{"compound": "Tl2PbCeS4", "space_group": "P2/m, monoclinic", "method": "ML-r2SCAN and r2SCAN+rVV10", "birefringence": 0.11}